Calculated results with some random noise added

| compound | system | functional | location of ε(-1/-2) above the valence band edge [eV] |
|---|---|---|---|
| 4H-SiC | Sc occupying one Si site as a nearest neighbour of a single Mg atom replacing Si | approximate HSE06 | 1.27 |